ML-r2SCAN gives Al11 Fe1 Ir5 La1 Nb3 (P2/m) a plasma frequency of 2.63 eV.